ML estimates for known or invented materials.

Calculations on La2Cu4Ni3Ge2Au (space group R3m, #160) with ML-r2SCAN meta-GGA yield a minimum plasma energy ħω_p of 2.81 eV.

Calculations on SrLa3Zn2 (space group C2/m, #12) with ML-r²SCAN+rVV10 yield a minimum plasma energy ħω_p of 1.67 eV.

With ML-r2SCAN meta-GGA, we obtain for Y4Ge2SbAs (space group I4/mmm, #139) a minimum plasma energy ħω_p of 2.30 eV.

Calculations on SrSiNi5Ge4Pd3 (space group P2_1/m, #11) with ML-r2SCAN meta-GGA yield a minimum plasma energy ħω_p of 2.51 eV.

With ML-r2SCAN meta-GGA, we obtain for Sr3Zn3Ni8 (space group Immm, #71) a minimum plasma energy ħω_p of 2.18 eV.

With ML-r2SCAN meta-GGA, we obtain for SrPtZn11 (space group C2/m, #12) a minimum plasma energy ħω_p of 4.68 eV.

With ML-r2SCAN meta-GGA, we obtain for Ba2Pd3Sb4 (space group I4/mmm, #139) a minimum plasma energy ħω_p of 1.76 eV.

Calculations on YCa2LaAu4 (space group R-3m, #166) with ML-r2SCAN meta-GGA yield a minimum plasma energy ħω_p of 4.47 eV.

With ML-r2SCAN meta-GGA, we obtain for MnAg4Bi3Pd9Au2 (space group R-3m, #166) a minimum plasma energy ħω_p of 3.48 eV.

With ML-r2SCAN meta-GGA, we obtain for CaFe2Ni3 (space group P6/mmm) a minimum plasma energy ħω_p of 4.15 eV.

With ML-r2SCAN meta-GGA, we obtain for Sr2RhPdGa4 (space group Amm2, #38) a minimum plasma energy ħω_p of 3.33 eV.

With ML-r2SCAN meta-GGA, we obtain for Ti5Cr5Ni2Pt2Se2 (space group C2/m, #12) a minimum plasma energy ħω_p of 0.92 eV.

With ML-r2SCAN meta-GGA, we obtain for Ti3Rh4Zn (space group P4/mmm, #123) a minimum plasma energy ħω_p of 3.04 eV.

Calculations on Y4Ag2Pt3 (space group C2/m) with ML-r2SCAN meta-GGA yield a minimum plasma energy ħω_p of 3.00 eV.

With ML-r2SCAN meta-GGA, we obtain for V3Mo3Sn2 (space group Pmm2) a minimum plasma energy ħω_p of 2.18 eV.

Calculations on V2CaAl6 (space group P-3m1, #164) with ML-r2SCAN meta-GGA yield a minimum plasma energy ħω_p of 1.78 eV.

Calculations on Y9Sc3Ga4As2Se6 (space group P-6m2, #187) with ML-r2SCAN meta-GGA yield a minimum plasma energy ħω_p of 1.31 eV.

Calculations on LaAuZnAl2 (space group I-4m2, #119) with ML-r2SCAN meta-GGA yield a minimum plasma energy ħω_p of 5.10 eV.

Calculations on PrDyV2Te2Ir2 (space group P4/nmm, #129) with ML-r2SCAN meta-GGA yield a minimum plasma energy ħω_p of 1.18 eV.

With ML-r²SCAN+rVV10, we obtain for Ba4Pd2PbGa (space group P-6m2, #187) a minimum plasma energy ħω_p of 1.22 eV.

Calculations on Co4AcC2 (space group C2, #5) with ML-r2SCAN meta-GGA yield a minimum plasma energy ħω_p of 1.02 eV.

With ML-r2SCAN meta-GGA, we obtain for Nb3VRu4 (space group P4/mmm, #123) a minimum plasma energy ħω_p of 3.68 eV.

Calculations on Ca4CAs (space group C2/c, #15) with ML-r²SCAN+rVV10 yield a minimum plasma energy ħω_p of 0.88 eV.

Calculations on SrRuNiB2 (space group I-4m2, #119) with ML-r2SCAN meta-GGA yield a minimum plasma energy ħω_p of 1.35 eV.

Calculations on ZrScFe (space group I4/mmm, #139) with ML-r2SCAN meta-GGA yield a minimum plasma energy ħω_p of 2.20 eV.

With ML-r2SCAN meta-GGA, we obtain for BaCu4AsC2 (space group P4/mmm) a minimum plasma energy ħω_p of 2.26 eV.

With ML-r2SCAN meta-GGA, we obtain for Y3V2Cu3As4Pd18 (space group P4/nmm) a minimum plasma energy ħω_p of 1.44 eV.

With ML-r2SCAN meta-GGA, we obtain for LaIn6Au6 (space group P3m1, #156) a minimum plasma energy ħω_p of 3.66 eV.

With ML-r2SCAN meta-GGA, we obtain for Y2In8NiSnPt2 (space group P4mm, #99) a minimum plasma energy ħω_p of 3.19 eV.

Calculations on Ba8Pd9Rh3 (space group Ima2, #46) with ML-r2SCAN meta-GGA yield a minimum plasma energy ħω_p of 1.16 eV.

Calculations on Y2Zr11Ni3Sb6P4 (space group P-4m2) with ML-r2SCAN meta-GGA yield a minimum plasma energy ħω_p of 1.29 eV.

Calculations on AlTaGa (space group C2/m, #12) with ML-r2SCAN meta-GGA yield a minimum plasma energy ħω_p of 2.89 eV.